Sc₂SnCu₄Si₄ in Immm, No. 71
functional: ML-r2SCAN
R(633 nm): 55.3 %

Mg₄Au₅Bi in P4/mmm, No. 123
functional: ML-r2SCAN
R(633 nm): 80.0 %

GaHfTe in P4/nmm, No. 129
functional: ML-r2SCAN
R(633 nm): 34.4 %

Ru₃B in P6₃22, No. 182
functional: ML-r2SCAN
R(633 nm): 69.5 %

Ca₂YC₃ in P3̄m1, No. 164
functional: ML-r²SCAN+rVV10
R(633 nm): 44.5 %

ScHf₂Y₃ in P4/mmm, No. 123
functional: ML-r2SCAN
R(633 nm): 55.0 %

La₄Sc₂Ga₃Si₁₁Ir₈ in Immm, No. 71
functional: ML-r2SCAN
R(633 nm): 43.7 %

Y₂Au in I4/mmm, No. 139
functional: ML-r2SCAN
R(633 nm): 52.5 %